Surrogate-model predictions

When Cu on Si's site next to Re on C's site in 4H-SiC (P63mc) is calculated with estimated HSE06, the binding energy E_b (E_F at the VBM, energy cost of separating the pair) is 2.4 eV.

When a defect pair of tantalum at the hafnium position and sulfur at the oxygen position (Ta_Hf–S_O) in polar orthorhombic hafnium oxide (Pca2₁, #29) is calculated with ML-estimated HSE06, the binding energy E_b ((S_O–Ta_Hf)• formed from S_O× + Ta_Hf•, energy cost of separating the pair) is 0.37 eV.